Estimated by a model fitted to DFT

[ML-predicted HSE06] quartz-type GeO2, Mg on Ge's site next to S on O's site (remark: shallow levels aren't counted): transition level above valence band (+3/+2) = 1.02 eV
[ML-HSE06] zinc-blende GaAs (F-43m), complex of substitutional Sn on the Ga site and substitutional Ag on the Ga site at nearest-neighbour separation (remark: shallow levels aren't counted): transition level for 0/-1 relative to the VBM = 0.33 eV
[estimated HSE06] zinc-blende GaP (F-43m), Y_Ga substitutional defect adjacent to Se at a site normally held by P: charge-conserving binding energy for Se_P(+1) + Y_Ga(0) → Se_P–Y_Ga(+1) = 0.13 eV
[estimated HSE06] Si2N2O (Cmc21), Ag on Si's site next to S on N's site (remark: shallow levels aren't counted): E(+1/0) − E_VBM = 0.58 eV
[ML-predicted HSE06] monoclinic HfO2 (P21/c), Y on Hf's site next to interstitial N: pair binding energy at total charge -4 = -0.35 eV
[ML-estimated HSE06] rock-salt MgO, nearest-neighbour configuration of one B atom in place of a host Mg atom and one S atom in place of a host O atom: energy released by the reaction B_Mg(+1) + S_O(0) → B_Mg–S_O(+1) = 1.57 eV
[estimated HSE06] bixbyite In2O3, interstitial Cu atom directly beside the C_In substitutional defect: energy lowering upon pairing, C_In(+1) + Cu_i(+1) + 2 e⁻ → C_In–Cu_i(0) = 1.61 eV
[estimated HSE06] 3C-SiC, Se-on-Si substitution immediately neighbouring an extra Si atom between lattice sites: binding energy (positive if they attract) (Se_Si(+1) + Si_i(0) + e⁻ → Se_Si–Si_i(0)) = 1.87 eV
[ML-predicted HSE06] corundum (Al2O3), nearest-neighbour configuration of an extra Cu atom between lattice sites and substitutional Sc on the Al site: binding energy (positive if they attract) (Sc_Al(0) + Cu_i(+1) → Sc_Al–Cu_i(+1)) = 0.32 eV
[ML-predicted HSE06] cubic Y2O3, Be on Y's site next to interstitial C: charge-neutral pair binding energy = 3.73 eV
[ML-HSE06] wurtzite AlN, Ge on the Al site paired with Sr on the Al site: binding energy (positive if they attract) (between neutral defects) = 4.67 eV
[ML-estimated HSE06] rhombohedral LaAlO3, As on Al's site next to Mg on Al's site: binding energy (positive if they attract) (between neutral defects) = 3.13 eV
[surrogate HSE06] silicon, interstitial Na next to interstitial Na: neutral binding energy = -0.03 eV
[ML-HSE06] wurtzite GaN (P63mc), one P atom in place of a host N atom adjacent to Cl at an interstitial site: complex binding energy, P_N(0) + Cl_i(-1) → P_N–Cl_i(-1) = 0.21 eV
[ML-predicted r2SCAN] HfZrO4 (Pc), +1 state of interstitial As atoms, ordered ferroelectric: activation energy for migration = 1.27 eV
[ML-HSE06] β-Si3N4, Be substituting for Si directly beside Li on the Si sublattice: binding energy for E_F pinned at mid-gap = -1.85 eV
[surrogate HSE06] zinc-blende GaSb, Ga on Sb's site next to Nb on Ga's site: defect-pair binding energy for Ga_Sb(-2) + Nb_Ga(0) → Ga_Sb–Nb_Ga(-2) = 0.23 eV
[ML-HSE06] ZrO2 (P42/nmc), Au(i) in the -1 charge state, tetragonal: migration enthalpy = 1.29 eV
[ML-estimated r2SCAN] ZnTe (F-43m), migration of interstitial Br, zinc-blende, charge +3: migration barrier = 1.03 eV
[estimated HSE06] tetragonal SrTiO3, Ba_Sr-Si_O pair (remark: shallow levels aren't counted): thermodynamic +4/+2 level above the valence band = 2.31 eV
[surrogate HSE06] C (Fd-3m), Au on C's site next to interstitial C (remark: shallow levels aren't counted): ε(-1/-2) − E_V = 4.29 eV
[surrogate HSE06] α-quartz SiO2, B on Si's site next to Y on Si's site (remark: shallow levels aren't counted): thermodynamic -1/-2 level above the valence band = 3.97 eV
[surrogate HSE06] rutile TiO2, interstitial Mo atom carrying total charge +6: migration energy = 1.29 eV
[ML-HSE06] B4 ZnO, C at a site normally held by O in the first coordination shell of Fe at an interstitial site (remark: shallow levels aren't counted): location of ε(+1/0) above the valence band edge = 2.01 eV